# Machine-learning estimates (not calculations)

| compound | functional | interfacial energy γ [J/m²] |
|---|---|---|
| TiCr2–AlAs(110) interface | ML-r2SCAN meta-GGA | 0.74 |
| PtAl2–Ga2AsP(110) interface | ML-r2SCAN meta-GGA | 1.00 |
| IrGe–Ge(100) interface | ML-r2SCAN meta-GGA | 0.88 |
| TiRh3–GaSb(110) interface | ML-r2SCAN meta-GGA | 0.31 |
| VSi2 on ZnS(110) | ML-r2SCAN meta-GGA | 1.62 |
| ErGa3–4H-SiC(000-1) interface | ML-r2SCAN meta-GGA | 1.43 |
| C49-TiSi2 on AlP(110) | ML-r2SCAN meta-GGA | 1.20 |
| TiZn3–c-BN(001) interface | ML-r2SCAN meta-GGA | 3.12 |
| RuO2–GaP(100) interface | ML-r2SCAN meta-GGA | -1.64 |
| Nb3Ir–N-terminated diamond(100) interface | ML-r2SCAN meta-GGA | 2.72 |
| RhTe2–In2AsP(110) interface | ML-r2SCAN meta-GGA | 0.53 |
| YPt2–BAs(001) interface | ML-r2SCAN meta-GGA | 0.47 |
| VH2–CdSe(0001) interface | ML-r2SCAN meta-GGA | 0.74 |
| Zr3Cu4Si2–AlN(10-10) interface | ML-r2SCAN meta-GGA | 1.83 |
| ZrNi on GaAs(001) | ML-r2SCAN meta-GGA | -0.11 |
| CaAu5 on Si(111) | ML-r2SCAN meta-GGA | 0.19 |